lithium gold oxide (Li$_{5}$AuO$_{4}$) (space group C2/m) by ML-r2SCAN (remark: without LO-TO splitting) => highest optical phonon frequency at Γ 644 cm⁻¹
Ti$_{21}$Zn$_{3}$CoIr$_{8}$Os$_{7}$ (space group Immm) by ML-r2SCAN => plasma energy ħω_p 2.44 eV
crystalline IrTa on amorphous HfO2 by ML-r2SCAN (remark: a learned potential made the glass; this method failed a lab check) => effective metal work function 4.16 eV
β-Al0.5In0.5GaO3/β-Al1.5In0.5O3 on β-Al0.25Ga1.75O3(010) by an ML model of a dielectric-dependent hybrid + spin-orbit coupling (remark: this method failed a lab check) => VBO (β-Al$_{0.5}$In$_{0.5}$GaO$_{3}$ − β-Al$_{1.5}$In$_{0.5}$O$_{3}$) 0.47 eV
ZrGe2O6 (space group P42/mnm), (100) surface by ML-r2SCAN => E$_{vac}$ − E$_{VBM}$ 8.13 eV
Te solute in Cu at 700 K by ML-r2SCAN => ΔG$_{seg}$ at grain boundaries -0.93 eV
SrB4Pb7F28 (space group C2/m) by ML-r2SCAN+rVV10 => effective hole mass 6.4 m0
amorphous La49Al34Pt17 oxide by an ML model of a learned potential => specific mass 5.19 g/cc